# Approximate values from a learned model for known or invented materials (not simulated directly)

compound, method, remark, electron barrier from the first layer into the second [eV]
"BaTiO3/CaTi0.75Sn0.25O3 heterojunction, strained to LaAl0.75Lu0.25O3 (001)", an ML model of a dielectric-dependent hybrid + spin-orbit coupling, this method failed a lab check, 0.46
"Sr0.5Pb0.5Ti0.75Ge0.25O3/LaAlO3 heterojunction, strained to LaScO3 (001)", an ML model of a dielectric-dependent hybrid + spin-orbit coupling, this method failed a lab check, 1.64
"PbSnO3/LaY0.25Sc0.75O3 heterojunction, strained to LaScO3 (001)", an ML model of a dielectric-dependent hybrid + spin-orbit coupling, this method failed a lab check, 2.76
"β-Ga1.5In0.5O3/β-Al1.25In0.5Ga0.25O3 heterojunction, strained to β-Ga2O3 (001)", an ML model of a dielectric-dependent hybrid + spin-orbit coupling, this method failed a lab check, 0.77